Surrogate-model predictions

Compound, Symmetry, Case, Method, Binding energy for As_Zr(-3) + F_i(-1) → As_Zr–F_i(-4) [eV]
monoclinic ZrO2, P21/c, nearest-neighbor pair of a F atom at an interstitial site and As substituting for Zr, surrogate HSE06, -0.16